Surrogate-model predictions for real and hypothetical materials

formula, symmetry, case, functional, formation energy [eV]
Hf5Rh2In4, Pbam, "neutral Hf vacancy, Hf-rich", ML-r2SCAN, 1.74
Re2BiO6, C2/c, "V_O^{0}, O-rich", ML-r2SCAN, 4.04
RhInP, P6_3/m, "V_P^{0}, P-rich", ML-r2SCAN, 1.69
copper aluminum disulfide, I-42d, "V_Al^{0}, Al-rich", ML-r2SCAN, 4.57
UCuTlS3, Cmcm, "V_Cu^{0}, Cu-rich", ML-r2SCAN, 0.86
IrLaSi3, I4mm, "V_Ir^{0}, Ir-rich", ML-r2SCAN, 3.96
Ca2NiMg4Si4, Immm, "neutral Ni vacancy, Ni-rich", ML-r2SCAN, 1.49
SrFe3(CO3)4, R3, "neutral O vacancy, O-rich", ML-r2SCAN+U, 4.64